Estimates, from a fitted model

ML-estimated E_g [electron volts]
triclinic Cs<sub>2</sub>LiPSe<sub>4</sub> (P-1) = 2.41
NaPO<sub>2</sub> = 5.66
RbNaO = 3.07
Zn<sub>3</sub>STe<sub>2</sub> = 2.35
Ba<sub>3</sub>YB<sub>3</sub>S<sub>9</sub> = 3.25
Cs2KTbI2Br4 = 4.48
Mg1.8Ti0.2N2 = 2.86
RbBi<sub>0.4</sub>Sb<sub>0.6</sub>Te<sub>2</sub> = 0.38
Pr2GeTeO4 = 2.29
CsGeBi<sub>3</sub>O<sub>7</sub> = 3.05
ordered Gd<sub>2</sub>SiS<sub>1.5</sub>Se<sub>3.5</sub> = 2.11
MnBi<sub>1.9</sub>Gd<sub>0.1</sub>Se<sub>4</sub> = 0.46
LiZnAlF6 = 9.63
Ca9Co2C4Cl8 = 0.98
RbCl<sub>0.3</sub>I<sub>0.7</sub> = 6.15
LiTa<sub>2</sub>B<sub>3</sub>S<sub>10</sub> = 2.04